C$_6$H$_8$KNO$_4$ in C2/c, #15 by ML-HSE -> E$_{form}$ -0.6 eV/atom
C12H10Ho2O16 in P-1 by ML-r2SCAN+rVV10 -> E$_{form}$ -1.3 eV/atom
La$_3$ZnP in Pmmm, #47 by ML-r²SCAN -> E$_{form}$ -0.8 eV/atom
Na$_3$Li$_3$Si$_4$Sb$_5$Os$_3$ in Pbcn, #60 by ML-r²SCAN -> E$_{form}$ -0.3 eV/atom